Estimates, from a fitted model

For each compound: ML-estimated thermal conductivity [W/(m K)]; ML-estimated bulk modulus B [gigapascals]; ML-estimated Debye characteristic temperature [K]; ML-estimated shear modulus [GPa]
Er2Ge2S7 (No. 12): 1.74, 52, 264, 24.1
lithium hafnium cadmium sulfide Li2HfCdS4: 2.36, 45, 245, 17.5
Mg2BN2F: 6.7, 100, 549, 40.5
ErNi4B3O10: 4.21, 170, 578, 73
lithium ytterbium lutetium fluoride Li2YbLuF8: 2.86, 80, 372, 39.5
Ge3Sb: 13.9, 54, 250, 30.0
strontium tin telluride Sr0.9Sn0.1Te: 1.50, 37, 200, 21.9
Si3CuP4: 9.9, 100, 521, 54
MnFS3: 2.08, 32, 273, 17.6
P2PtSe7: 2.87, 23, 171, 12.2
Ba2MnAs2: 1.46, 38, 207, 21.9
BiPZn: 2.33, 54, 219, 25.3
Ga3Ge2Se15Ti3: 1.25, 28, 209, 16.8
Ce2Nd4Sm2O13: 2.13, 130, 383, 62
RuP3: 22.5, 170, 571, 117
aluminum silver sulfide Al5AgS8 (No. 227): 2.60, 90, 378, 34.3
Rb2ZnGeSe4: 0.82, 21, 174, 11.3
Zr0.9Ti0.1CoSb: 11.9, 130, 393, 80
NaGaSi3O8: 2.36, 59, 479, 32.1
W3Se4Cl: 3.75, 44, 177, 24.4
Sr4EuB3S10: 1.19, 44, 262, 19.7
ordered Si0.6Ge0.4O2: 7.2, 44, 480, 38.5
barium lead sulfide BaPbS3: 0.77, 38, 200, 18.7
Sr4N2Si: 1.35, 53, 288, 28.3